Approximate values: calculated results with some random noise added.

At the approximate hybrid DFT (HSE06) level, the E(solute at interface) − E(solute in bulk InP) for As- or P-site Te at the In0.5Ga0.5As-on-InP(001) interface (sheet concentration of 1.43×10¹⁴ atoms/cm²) is about -0.18 eV.
Within approximate hybrid DFT (HSE06), the E(solute at interface) − E(solute in bulk GaAs) for B in place of Al or Ga at the interface of Al0.25Ga0.75As on GaAs(001) (1.56×10¹⁴ per cm²) comes to about 0.0 eV.
Checked the approximate DFT (r2SCAN) E(solute at interface) − E(solute in bulk GaN) for F as an interstitial at the interface of Al0.25Ga0.75N on GaN(0001) (0.95×10¹⁴ per cm²) and got -0.1 eV.
What does approximate DFT (r2SCAN) give for the E(solute at interface) − E(solute in bulk GaAs) of Ga- or In-site Ge at the In0.25Ga0.75As-on-GaAs(001) interface (sheet concentration of 0.78×10¹⁴ atoms/cm²)? -0.07 eV.
Applied to interstitial hydrogen at the interface of Si0.5Ge0.5 grown on (001)-oriented germanium (sheet concentration of 0.78×10¹⁴ atoms/cm²) (remark: the alloy is an ordered stand-in), approximate DFT (r2SCAN) gives the E(solute at interface) − E(solute in bulk Si0.5Ge0.5) as about 0.10 eV.
Modelling interfacial As-site Te in the In0.25Ga0.75As/GaAs(001) heterostructure (sheet concentration of 1.56×10¹⁴ atoms/cm²) with approximate hybrid DFT (HSE06), one finds that the E(solute at interface) − E(solute in bulk GaAs) is about -0.09 eV.
The short answer is that the approximate DFT (r2SCAN) E(solute at interface) − E(solute in bulk GaN) for Al- or Ga-site Zn at the Al0.25Ga0.75N-on-GaN(0001) interface (sheet concentration of 2.85×10¹⁴ atoms/cm²) is about -0.01 eV.
With approximate hybrid DFT (HSE06), the E(solute at interface) − E(solute in bulk GaAs) for H_i at the Al0.5Ga0.5As/GaAs(001) heterointerface (sheet concentration of 1.56×10¹⁴ atoms/cm²) is -0.02 eV.
With exchange and correlation described by approximate DFT (r2SCAN), the ΔE_seg (bulk Ge → interface) for the Ge/Si0.25Ge0.75(001) heterojunction with O incorporated interstitially at the interface (sheet concentration of 0.79×10¹⁴ atoms/cm²) (remark: the alloy is an ordered stand-in) is about -1.93 eV.
The short answer is that the approximate hybrid DFT (HSE06) E(solute at interface) − E(solute in bulk Si0.5Ge0.5) for Zn replacing Ge or Si at the interface between Si0.5Ge0.5 and the Si(110) substrate (sheet concentration of 1.19×10¹⁴ atoms/cm²) (remark: the alloy is an ordered stand-in) is about 0.05 eV.
